Surrogate-model predictions

[ML-estimated HSE06] diamond (C), P–Cr complex (P(C)–Crᵢ): binding energy of the complex (positive if bound) for P(C)⁺ + Crᵢ²⁺ ⇌ (P(C)-Crᵢ)³⁺ = -1.82 eV
[ML-predicted HSE06] β-Ga₂O₃, Ag–N complex (Ag(Ga)–N(O)): binding energy of the complex (positive if bound) for Ag(Ga)⁻ + N(O)⁰ ⇌ (Ag(Ga)-N(O))⁻ = 0.78 eV
[estimated HSE06] quartz (SiO₂) in P3₂21, N–C complex (N(O)–Cᵢ): binding energy of the complex (positive if bound) for N(O)⁻ + Cᵢ⁰ ⇌ (N(O)-Cᵢ)⁻ = 1.4 eV
[surrogate HSE06] wurtzite AlN in P6₃mc, Br–Li complex (Br(N)–Li(Al)): binding energy of the complex (positive if bound) for Br(N)⁰ + Li(Al)²⁻ ⇌ (Br(N)-Li(Al))²⁻ = 1.28 eV
[surrogate HSE06] monoclinic HfO₂ in P2₁/c, Li–F complex (Li(Hf)–Fᵢ): binding energy of the complex (positive if bound) for Li(Hf)⁻ + Fᵢ⁰ ⇌ (Li(Hf)-Fᵢ)⁻ = 1.65 eV
[ML-HSE06] sinoite (Si₂N₂O), Zr–Mn complex (Zr(Si)–Mnᵢ): binding energy of the complex (positive if bound) for Fermi level at the valence band maximum = 0.45 eV
[estimated HSE06] α-quartz GeO2 in P3121, Sn on Ge's site next to interstitial H: binding energy of the complex (positive if bound) for Sn(Ge)⁰ + Hᵢ⁺ ⇌ (Sn(Ge)-Hᵢ)⁺ = 0.12 eV
[surrogate HSE06] cubic In₂O₃, Be–O complex (Be(In)–Oᵢ): binding energy of the complex (positive if bound) for Be(In)⁺ + Oᵢ⁺ ⇌ (Be(In)-Oᵢ)²⁺ = 1.41 eV
[ML-HSE06] monoclinic ZrO₂ in P2₁/c, Hf–In complex (Hf(Zr)–In(Zr)): binding energy of the complex (positive if bound) for Hf(Zr)⁰ + In(Zr)⁰ ⇌ (Hf(Zr)-In(Zr))⁰ = -0.02 eV
[ML-estimated HSE06] wurtzite GaN in P63mc, interstitial N next to interstitial Na: binding energy of the complex (positive if bound) for Nᵢ⁰ + Naᵢ⁺ ⇌ (Nᵢ-Naᵢ)⁺ = 0.44 eV
[ML-predicted HSE06] HfZrO4 in Pc, P on Hf's site next to a vacancy of Hf, an ordered alloy: binding energy of the complex (positive if bound) for P(Hf)⁺ + V(Hf)⁴⁻ ⇌ (P(Hf)-V(Hf))³⁻ = 1.69 eV
[surrogate HSE06] α-Al₂O₃, C–W complex (C(Al)–W(Al)): binding energy of the complex (positive if bound) for neutral defects = 2.49 eV
[estimated HSE06] c-Si, Te–Co complex (Te(Si)–Coᵢ): binding energy of the complex (positive if bound) for Te(Si)⁰ + Coᵢ⁰ ⇌ (Te(Si)-Coᵢ)⁰ = 0.45 eV
[ML-estimated HSE06] diamond-cubic Ge in Fd3̄m, N–Zn complex (N(Ge)–Zn(Ge)): binding energy of the complex (positive if bound) for N(Ge)⁺ + Zn(Ge)²⁻ ⇌ (N(Ge)-Zn(Ge))⁻ = 1.41 eV
[ML-estimated HSE06] anatase (TiO₂), F–Mg complex (F(O)–Mg(Ti)): binding energy of the complex (positive if bound) for F(O)⁺ + Mg(Ti)⁰ ⇌ (F(O)-Mg(Ti))⁺ = 0.37 eV
[ML-predicted HSE06] hafnon (HfSiO₄), Na–vacancy complex (Na(Hf)–V(Si)): binding energy of the complex (positive if bound) for Na(Hf)⁺ + V(Si)⁰ ⇌ (Na(Hf)-V(Si))⁺ = 1.87 eV